Estimated by a model fitted to DFT

{"compound": "2H-aluminum nitride", "system": "complex formed by a zinc dopant on an aluminum site and nickel at an interstitial site", "method": "ML-predicted HSE06 hybrid DFT", "association energy (energy released on pairing) for E_F = E_v + E_g/2 [eV]": 0.8}
{"compound": "monoclinic gallium oxide", "system": "complex formed by a magnesium dopant on a gallium site and a tantalum dopant on a gallium site", "method": "ML-predicted HSE06 hybrid DFT", "association energy (energy released on pairing) for n-type limit, E_F = E_c [eV]": 0.17}
{"compound": "zinc-blende boron arsenide", "system": "complex formed by a hafnium dopant on a boron site and an yttrium dopant on a boron site", "method": "ML-HSE06 hybrid DFT", "association energy (energy released on pairing) for (Hf_B-Y_B)^+1 from Hf_B^+1 + Y_B^0 [eV]": 0.08}
{"compound": "C", "space_group": "Fd-3m", "system": "S on C's site next to Ti on C's site", "method": "ML-estimated HSE06 hybrid DFT", "association energy (energy released on pairing) for (S_C-Ti_C)^+2 from S_C^+2 + Ti_C^0 [eV]": 0.43}
{"compound": "wurtzite ZnO", "space_group": "P63mc", "system": "Ga on Zn's site next to interstitial C", "method": "surrogate HSE06 hybrid DFT", "association energy (energy released on pairing) for neutral defects [eV]": 0.06}
{"compound": "Si2N2O", "space_group": "Cmc21", "system": "Zn on Si's site next to a vacancy of Si", "method": "ML-HSE06 hybrid DFT", "association energy (energy released on pairing) for (Zn_Si-V_Si)^0 from Zn_Si^-1 + V_Si^+1 [eV]": 2.05}
{"compound": "α-alumina", "space_group": "R-3c", "system": "complex formed by a calcium dopant on an aluminum site and manganese at an interstitial site", "method": "surrogate HSE06 hybrid DFT", "association energy (energy released on pairing) for (Ca_Al-Mn_i)^+2 from Ca_Al^-1 + Mn_i^+3 [eV]": 1.76}
{"compound": "quartz (silica)", "space_group": "P3221", "system": "complex formed by a carbon dopant on an oxygen site and an iron dopant on a silicon site", "method": "ML-estimated HSE06 hybrid DFT", "association energy (energy released on pairing) for neutral defects [eV]": 2.6}
{"compound": "monoclinic hafnium oxide", "space_group": "P21/c", "system": "complex formed by iron at an interstitial site and lithium at an interstitial site", "method": "ML-HSE06 hybrid DFT", "association energy (energy released on pairing) for (Fe_i-Li_i)^+2 from Fe_i^+1 + Li_i^+1 [eV]": -0.13}
{"compound": "4H-silicon carbide", "system": "complex formed by a nitrogen dopant on a carbon site and sodium at an interstitial site", "method": "ML-predicted HSE06 hybrid DFT", "association energy (energy released on pairing) for p-type limit, E_F = E_v [eV]": -0.52}
{"compound": "cubic gallium phosphide", "system": "complex formed by gallium on the phosphorus site and a tantalum dopant on a gallium site", "method": "ML-predicted HSE06 hybrid DFT", "association energy (energy released on pairing) for E_F = E_v + E_g/2 [eV]": 1.81}
{"compound": "2H-WS2", "space_group": "P63/mmc", "system": "Nb on W's site next to interstitial Ni", "method": "ML-HSE06 hybrid DFT", "association energy (energy released on pairing) for (Nb_W-Ni_i)^0 from Nb_W^-1 + Ni_i^+1 [eV]": 0.58}
{"compound": "zinc-blende cadmium telluride", "system": "complex formed by a carbon dopant on a tellurium site and fluorine at an interstitial site", "method": "ML-estimated HSE06 hybrid DFT", "association energy (energy released on pairing) for n-type limit, E_F = E_c [eV]": -0.53}
{"compound": "baddeleyite (zirconia)", "system": "complex formed by a magnesium dopant on a zirconium site and a tungsten dopant on a zirconium site", "method": "estimated HSE06 hybrid DFT", "association energy (energy released on pairing) for E_F = E_v + E_g/2 [eV]": 1.09}
{"compound": "tetragonal strontium titanate", "space_group": "I4/mcm", "system": "complex formed by an arsenic dopant on a titanium site and an iron dopant on a titanium site", "method": "estimated HSE06 hybrid DFT", "association energy (energy released on pairing) for (As_Ti-Fe_Ti)^-3 from As_Ti^-1 + Fe_Ti^-2 [eV]": -0.07}
{"compound": "InGaZnO4", "space_group": "P2/m", "system": "Y on Zn's site next to interstitial F, an ordered alloy", "method": "ML-predicted HSE06 hybrid DFT", "association energy (energy released on pairing) for (Y_Zn-F_i)^+1 from Y_Zn^+1 + F_i^0 [eV]": 0.56}